# Learned estimates of DFT results

We ran ML-r²SCAN on the Ti2IrSb2(201) surface (space group Pnnm) and found that its surface energy is 1.0 J/m². When the Sc2P(100) surface (space group Fm-3m) is calculated with ML-r²SCAN, the surface energy is 1.1 J/m².